compound	space group	system	functional	remark	result
tetragonal Sr3AlIn8Ag5Rh	P4/mmm	-	ML-DFT (r2SCAN)	-	absorptive part ε2 of the complex permittivity for 633 nm light 14.4
beta-CuSCN	P6_3mc	H in an interstitial position (H_i)	ML-hybrid DFT (HSE06)	further charges may be stable	(0/1-) level's depth below the conduction band minimum 2.10 eV